These calculated values have been blurred a little, so none is exact

## monoclinic HfO2 (space group P21/c), nearest-neighbor pair of an O interstitial and a S atom occupying an O site
approximate HSE06 results
remark: S_O–O_i(0) has rearranged away from the named sites
binding energy in the neutral charge state: 2.44 eV

## bulk hexagonal BN, Si on B's site next to a vacancy of N
approximate HSE06 results
remark: Si_B–v_N(0) has rearranged away from the named sites
thermodynamic +1/0 level above the valence band: 1.95 eV

## 4H-SiC, nearest-neighbor pair of an extra, interstitial C atom and B replacing a C atom
approximate HSE06 results
remark: B_C–C_i(+1) has rearranged away from the named sites
+1/-1 transition level relative to the CBM (downward): 0.46 eV

## β-Ga2O3, S in interstitial configuration with charge 0
approximate r2SCAN results
long-range migration barrier (along [0 1 0]): 0.67 eV

## zinc-blende GaAs (space group F-43m), As on Ga's site next to a vacancy of Ga
approximate HSE06 results
remark: As_Ga–v_Ga can rearrange into a lower defect; v_Ga can rearrange into a lower defect
binding energy (positive if they attract) (As_Ga(+1) + v_Ga(-2) → As_Ga–v_Ga(-1)): 1.49 eV

## wurtzite GaN, missing Ga atom
approximate HSE06 results
ε(+1/0) − E_V: 0.2 eV

## α-Al2O3, nearest-neighbour configuration of the Hf_Al substitutional defect and the V_O defect
approximate HSE06 results
binding energy (positive if they attract) (Hf_Al(+1) + v_O(+1) → Hf_Al–v_O(+2)): -0.11 eV